Surrogate-model predictions

[ML-predicted r²SCAN+rVV10] tetragonal CoPt(100)/hexagonal WB2(0001): separation work = 5.68 J m-2
[ML-predicted r²SCAN+rVV10] cubic HfMo2(100)/cubic RbCl(100) (remark: this method failed a lab check: work of separation): separation work = 0.66 J m-2
[ML-predicted r²SCAN+rVV10] tetragonal TiAlN2(110) [rock salt (100)]/orthorhombic BaZnOS(010) (remark: this method failed a lab check: work of separation): separation work = 0.57 J m-2
[ML-predicted r²SCAN+rVV10] Zn(0001)/WO3(−101) (remark: this method failed a lab check: a work of adhesion's change between two substrates): ideal work of separation (W_sep) = 0.68 J m-2
[ML-predicted r²SCAN+rVV10] orthorhombic CaAg(111)/cubic YPt3(110): separation work = 3.31 J m-2
[ML-predicted r²SCAN+rVV10] hexagonal Co(10-11)/monoclinic CoGe(001): separation work = 3.4 J m-2
[ML-predicted r²SCAN+rVV10] cubic CaSe(100)/tetragonal Ag2BaGeS4(001): separation work = 0.41 J m-2
[ML-predicted r²SCAN+rVV10] La(001)/InTaO4(010) (remark: this method failed a lab check: a work of adhesion's change between two substrates): ideal work of separation (W_sep) = 2.79 J m-2
[ML-predicted r²SCAN+rVV10] orthorhombic NiSi(011)/tetragonal InBi(001): separation work = 1.03 J m-2
[ML-predicted r²SCAN+rVV10] R-3m KSmS2(0001) on P-3m1 TiS2(0001): separation work = 0.39 J m-2
[ML-predicted r²SCAN+rVV10] 4H SiC(11-20)/monoclinic TaON(100): separation work = 3.72 J m-2
[ML-predicted r²SCAN+rVV10] Cmcm HfSi2(001) on Fd-3m HfMo2(100): separation work = 4.01 J m-2